Learned estimates of DFT results (not simulated directly).

Zr<sub>3</sub>Ag<sub>9</sub>Zn<sub>2</sub> intermetallic (#71) | ML-DFT-r2SCAN | absorption cross section per unit volume of a small sphere in water from 700 to 1350 nm 4.62 μm²/μm³
scandium gallium arsenide (Sc<sub>2</sub>GaAs) (#4) | ML-r2SCAN+rVV10 | absorption cross section per unit volume of a small sphere in water from 700 to 1350 nm 6.11 μm²/μm³
Sc<sub>3</sub>Cu<sub>2</sub>Ag<sub>4</sub> intermetallic (#12) | ML-DFT-r2SCAN | absorption cross section per unit volume of a small sphere in water from 700 to 1350 nm 6.28 μm²/μm³
iron gallium nitride (Fe<sub>6</sub>Ga<sub>2</sub>N) (#123) | ML-DFT-r2SCAN | absorption cross section per unit volume of a small sphere in water from 700 to 1350 nm 4.91 μm²/μm³
Nb<sub>4</sub>Ti<sub>2</sub>AsGa (#187) | ML-DFT-r2SCAN | absorption cross section per unit volume of a small sphere in water from 700 to 1350 nm 3.91 μm²/μm³
Mn<sub>8</sub>As<sub>3</sub>NTe<sub>4</sub> (#166) | ML-r2SCAN+rVV10 | absorption cross section per unit volume of a small sphere in water from 700 to 1350 nm 6.65 μm²/μm³
Bi<sub>2</sub>Cu<sub>2</sub>FeO<sub>4</sub>Se<sub>2</sub> (#139) | ML-r2SCAN+rVV10 | absorption cross section per unit volume of a small sphere in water from 700 to 1350 nm 6.39 μm²/μm³
Ca3Ir2Sb2N3 (I4/mmm) | ML-DFT-r2SCAN | absorption cross section per unit volume of a small sphere in water from 700 to 1350 nm 7.34 μm²/μm³